Surrogate-model predictions

[surrogate r2SCAN+rVV10] Pnma TiB(001)/Pnma Nb2C(100) junction: W_sep = 4.65 J m-2